Estimates, from a fitted model

For each compound: ML-estimated Debye temperature Θ_D [K]; ML-estimated thermal conductivity [W/(m K)]; ML-estimated Young's modulus [GPa]
Mg1 Nb1 Ta1 Ti1 Zr1 260, 16, 112
Fe1 P1 Ru1 V1 (#216) 400, 5.4, 237
SnBMo 410, 21, 250
K5 Sb8 160, 1.1, 23.2
Rh0.95Ni0.05Te2 240, 11, 111
MnO3 300, 5.0, 42.6
Mn1 Sn1 300, 8, 107
Cr1 Ge1 Li1 360, 4.5, 96